Values estimated by a neural network:

We ran ML-r²SCAN+rVV10 on Ni (001) bonded to W-terminated W2B (001) (remark: this method failed a lab check) and found that its contact angle is 17 degrees.
We ran ML-r²SCAN+rVV10 on TiN (001) bonded to MgB2 (10−11) (remark: this method failed a lab check) and found that its contact angle is 94 degrees.
We ran ML-r²SCAN+rVV10 on W (110) bonded to polar orthorhombic hafnia-structured ZrO2 (110) (remark: this method failed a lab check) and found that its contact angle is 118 degrees.
When Os (0001) bonded to rutile-structured GeO2 (101) is calculated with ML-r²SCAN+rVV10 (remark: this method failed a lab check), the contact angle is 116 degrees.
When Ni (111) bonded to TaC (001) is calculated with ML-r²SCAN+rVV10 (remark: this method failed a lab check), the contact angle is 67 degrees.
When Pb (111) bonded to β-silicon nitride-structured Si3N4 (10−10) is calculated with ML-r²SCAN+rVV10 (remark: this method failed a lab check), the contact angle is 1 degrees.
When Pb(111) on BaWO4(101) (scheelite structure) is calculated with ML-r²SCAN+rVV10 (remark: this method failed a lab check), the contact angle is 106 degrees.
When Ce (111) bonded to BaWO4 (001) is calculated with ML-r²SCAN+rVV10 (remark: this method failed a lab check), the contact angle is 102 degrees.
When Ir (111) bonded to LiCl (001) is calculated with ML-r²SCAN+rVV10 (remark: this method failed a lab check), the contact angle is 147 degrees.
We ran ML-r²SCAN+rVV10 on Re (0001) bonded to α-silicon nitride-structured Si3N4 (10−10) (remark: this method failed a lab check) and found that its contact angle is 99 degrees.
When Ta (110) bonded to Sr-terminated SrMoO3 (001) is calculated with ML-r²SCAN+rVV10 (remark: this method failed a lab check), the contact angle is 115 degrees.
When Au (001) bonded to Co-terminated CoSi (111) is calculated with ML-r²SCAN+rVV10 (remark: this method failed a lab check), the contact angle is 24 degrees.